Every entry in this file is a machine-learned estimate of what the listed functional would return, not a calculated or measured result. Some random noise has been added.

At the estimated HSE06 level, the complex binding energy (sum of the two neutral formation energies minus that of the neutral pair) for 3C-SiC containing W at an interstitial site and one Al atom in an interstitial position as nearest neighbours is 1.70 eV.
Based on estimated HSE06, the defect-defect binding energy for a defect pair in zinc-blende ZnTe with Nb at an interstitial site next to the V_Te defect (remark: all defects neutral) is estimated at 2.1 eV.
Entry for a single Si atom replacing S immediately neighbouring H occupying one S site in bulk 2H-MoS2 (remark: all defects neutral): estimated HSE06 defect-defect binding energy = 0.6 eV.
Checked the estimated HSE06 pair dissociation energy (energy needed to split the neutral pair into isolated neutral defects) for the first-neighbour pair formed by a single Zr adatom and C at a site normally held by Mo in monolayer MoSe2 and got 5.84 eV.
Q: What is the estimated HSE06 pairing energy (isolated neutral defects minus neutral pair, positive if bound) for a defect pair in Hf0.5Zr0.5O2 in hafnia's polar orthorhombic form, with Hf and Zr in alternate (001) planes with the S-on-O substitution next to substitutional N on the O site? A: about 0.6 eV.
The estimated HSE06 binding energy (separated minus paired, all defects neutral) for the Ru_Mo substitutional defect next to a single Sc adatom in monolayer MoSe2 is 2.7 eV.
What does estimated HSE06 give for the pair stabilization energy (energy saved by combining two neutral defects into a neutral complex) of a single H atom replacing O with the Fe_Hf substitutional defect as its nearest neighbour in polar orthorhombic HfO2? 1.2 eV.
For a complex of an interstitial Al atom and a single Sb atom replacing P at nearest-neighbour separation in zinc-blende GaP, we find the estimated HSE06 binding energy (neutral pair relative to its separate neutral parts, positive if bound) to be 0.61 eV.
In this work, the defect-defect binding energy for a pair of adjacent defects in 4H-SiC comprising Ti on the Si sublattice and the F_i defect (remark: all defects neutral) at the estimated HSE06 level is 1.5 eV.
Within the estimated HSE06 approximation, the neutral-state binding energy for the F_Te substitutional defect paired with a single Au atom replacing Cd at nearest-neighbour distance in zinc-blende CdTe takes the value 1.5 eV.
For the nearest-neighbour pair of the S monovacancy and substitutional Mo on the Zn site in ZnS, the estimated HSE06 binding energy (cost of moving the two defects far apart, all species neutral) is 1.55 eV.
Within estimated HSE06, the pairwise binding energy for a complex of Li at a site normally held by Si and one Ta atom in an interstitial position at nearest-neighbour separation in 4H-SiC (remark: all defects neutral) comes to 8.56 eV.
Turning to the nearest-neighbour configuration of the Sb_O substitutional defect and vanadium occupying one N site in Si2N2O, the estimated HSE06 pair stabilization energy (energy saved by combining two neutral defects into a neutral complex) amounts to 0.87 eV.
